Surrogate-model predictions

[ML-r²SCAN+rVV10] LiGa(111)/YOF(0001) junction (remark: this method failed a lab check: work of separation): interfacial work of separation = 0.5 J m⁻²
[ML-r²SCAN+rVV10] Zr(0001) on top of MoN-terminated MoN(11−20) (δ-MoN type) (remark: this method has passed no lab check, and failed one on pairs that react): interfacial work of separation = 4.5 J m⁻²
[ML-r²SCAN+rVV10] Pm-3m TmAu(111) on Fm-3m Rh(111): interfacial work of separation = 3.8 J m⁻²
[ML-r²SCAN+rVV10] LaRu2(100)/Re(0001) junction: interfacial work of separation = 3.8 J m⁻²
[ML-r²SCAN+rVV10] Fm-3m Co2MnSi(111) on P63/mmc Ti(0001): interfacial work of separation = 5.2 J m⁻²
[ML-r²SCAN+rVV10] Na(110) on Ta-ended TaB2(0001) (aluminium diboride structure) (remark: this method has passed no lab check, and failed one on pairs that react): interfacial work of separation = 1.4 J m⁻²
[ML-r²SCAN+rVV10] SrPd5(10-10)/MoSi2(101) junction: interfacial work of separation = 3.9 J m⁻²
[ML-r²SCAN+rVV10] Hf5Ge3(10-10)/Sm(0001) junction: interfacial work of separation = 2.9 J m⁻²
[ML-r²SCAN+rVV10] Pb(111) on top of MoB2(10−14) (rhombohedral MoB2 type) (remark: this method has passed no lab check, and failed one on pairs that react): interfacial work of separation = 1.7 J m⁻²
[ML-r²SCAN+rVV10] SrAgP(0001)/NiCl2(0001) junction: interfacial work of separation = 0.5 J m⁻²
[ML-r²SCAN+rVV10] cubic TaN(100)/ThGe(100) junction: interfacial work of separation = 2.2 J m⁻²
[ML-r²SCAN+rVV10] Pm-3m NbRh3(111) on P42/mnm Ti2N(210): interfacial work of separation = 4.4 J m⁻²
[ML-r²SCAN+rVV10] Ag2O3(010)/CaO2(001) junction: interfacial work of separation = 1.3 J m⁻²
[ML-r²SCAN+rVV10] C2/m CoGe(100) on I4/mmm Ca4Bi2O(001) (remark: this method failed a lab check: work of separation): interfacial work of separation = 1.2 J m⁻²
[ML-r²SCAN+rVV10] Fm-3m Au(110) on Fm-3m Al(111): interfacial work of separation = 2.6 J m⁻²
[ML-r²SCAN+rVV10] K(100)/ZnAs(001) junction (remark: this method failed a lab check: work of separation): interfacial work of separation = 0.8 J m⁻²
[ML-r²SCAN+rVV10] Mg(0001)/SrSn(010) junction: interfacial work of separation = 0.7 J m⁻²
[ML-r²SCAN+rVV10] Fdd2 Y3Ge5(001) on P6/mmm YbSi2(11-21): interfacial work of separation = 1.7 J m⁻²
[ML-r²SCAN+rVV10] Fm-3m LaMg3(110) on Cmcm Ta3N5(001) (remark: this method failed a lab check: work of separation): interfacial work of separation = 2.3 J m⁻²
[ML-r²SCAN+rVV10] Ni3P(100)/Y5Ge3(10-10) junction: interfacial work of separation = 3.4 J m⁻²
[ML-r²SCAN+rVV10] cubic TaN(100)/ZrCoBi(100) junction (remark: this method failed a lab check: work of separation): interfacial work of separation = 2.3 J m⁻²
[ML-r²SCAN+rVV10] Y2BiO2(101)/YAg(110) junction: interfacial work of separation = 1.7 J m⁻²
[ML-r²SCAN+rVV10] P63/mcm Ta5N6(0001) on P-421c Pd4Se(100): interfacial work of separation = 3.6 J m⁻²
[ML-r²SCAN+rVV10] NbPd3(001)/GaP(100) junction (remark: this method failed a lab check: work of separation): interfacial work of separation = 3.5 J m⁻²